{"compound": "Li2CoGeTe4", "space_group": "#82", "method": "ML-r2SCAN", "electron effective mass for density of states calculations [m0]": 1.43}
{"compound": "NaSmTe2Se6", "space_group": "#4", "method": "ML-r²SCAN+rVV10", "electron effective mass for density of states calculations [m0]": 1.01}
{"compound": "Y9In5O21", "space_group": "#146", "method": "ML-r2SCAN", "electron effective mass for density of states calculations [m0]": 0.44}
{"compound": "KSn2(PO4)3", "space_group": "#14", "method": "ML-r2SCAN", "electron effective mass for density of states calculations [m0]": 0.55}
{"compound": "Rb4V2O7", "space_group": "#164", "method": "ML-r2SCAN", "electron effective mass for density of states calculations [m0]": 8.4}
{"compound": "Rb2KRuF6", "space_group": "#225", "method": "ML-r2SCAN", "electron effective mass for density of states calculations [m0]": 12.2}
{"compound": "Cu2PtO3", "space_group": "Immm", "method": "ML-r2SCAN", "electron effective mass for density of states calculations [m0]": 3.6}
{"compound": "NaMn(NiO3)2", "space_group": "#2", "method": "ML-r²SCAN+U", "electron effective mass for density of states calculations [m0]": 5.1}
{"compound": "Sr3Dy3ZrInSe11", "space_group": "P-1", "method": "ML-r2SCAN", "electron effective mass for density of states calculations [m0]": 1.32}
{"compound": "K2AlF5 (potassium pentafluoroaluminate)", "space_group": "#63", "method": "ML-r2SCAN", "electron effective mass for density of states calculations [m0]": 0.61}
{"compound": "C18H8F4O2", "space_group": "#12", "method": "ML-r²SCAN+rVV10", "electron effective mass for density of states calculations [m0]": 5.5}
{"compound": "Sr2Cu27Pd2O34", "space_group": "#75", "method": "ML-r²SCAN+U", "electron effective mass for density of states calculations [m0]": 3.1}